Estimates, from a fitted model

Input parameters for Br2 C4 N4 Na2 Pt1: ML-estimated band gap = 4.80 eV
Input parameters for B2 Ge1 Mo5: ML-estimated Young's modulus E = 294 GPa